Output of a DFT surrogate for possibly hypothetical materials (not simulated directly):

W₄₃Zr₃₁B₁₈Si₈ glass
functional: ML-r2SCAN meta-GGA
remark: a learned potential made the glass
mass density (ρ): 11.38 g/cc